Estimated by a model fitted to DFT

ML-estimated r2SCAN+rVV10 predicts that rhombohedral HgIn (10-14)/tetragonal MnPd (110) has a work of separation of 2.25 J/m².
ML-estimated r2SCAN+rVV10 gives oP₁₀-CrB₄ (001)/hexagonal PbI₂ (0001) (remark: this method failed a lab check: work of separation) a work of separation of 0.63 J/m².
ML-estimated r2SCAN+rVV10 gives B2 TbMg (100)/L12 NbIr₃ (110) a work of separation of 4.62 J/m².
ML-estimated r2SCAN+rVV10 predicts that Fm-3m HoAs(100) on Fd-3m ScNi2(110) has a work of separation of 2.41 J/m².
ML-estimated r2SCAN+rVV10 predicts that Fm-3m K2PdCl6(110) on F-43m BAs(110) has a work of separation of 0.92 J/m².
ML-estimated r2SCAN+rVV10 predicts that cubic VN (100)/half-Heusler TaRuSb (100) (remark: this method failed a lab check: work of separation) has a work of separation of 1.67 J/m².
ML-estimated r2SCAN+rVV10 gives Im-3m Nb(110) on Cmcm Zr3AlN(021) a work of separation of 4.03 J/m².
ML-estimated r2SCAN+rVV10 predicts that cubic ZnSe (110)/cubic Cu₃NbS₄ (110) has a work of separation of 0.74 J/m².